About these data: all values are estimated by a machine-learned model of the named method and are neither calculated nor measured. Some random noise has been added.

The bulk-to-interface transfer energy (dopant energy at the best interface site minus that in the semiconductor) obtained with surrogate r²SCAN for Re (hcp) on SiGe(110) with interstitial gold at the interface (remark: an idealized interface) is -1.57 eV.
The surrogate r²SCAN prediction for the segregation energy per dopant atom of a single vanadium interstitial at the plane of contact between a-ScTaO₄ and Si(001) (remark: an idealized interface; a learned potential made the glass) is about -1.3 eV.
At the surrogate r²SCAN level, the segregation energy per dopant atom for the P_Si substitutional defect at the plane of contact between Rh₂Si and Si(110) (remark: an idealized interface) is -1.3 eV.
For an extra scandium atom between lattice sites at the Si(110) face beneath a layer of HfOs (remark: an idealized interface), the surrogate r²SCAN segregation energy (final minus initial energy as the dopant leaves the semiconductor interior for the best interface site) is -2.25 eV.
The surrogate r²SCAN dopant segregation energy (positive if the dopant prefers the semiconductor interior to every interface site) for one iron atom in an interstitial position at an interface site in the NbB/Si(001) stack (remark: an idealized interface) is about -2.2 eV.
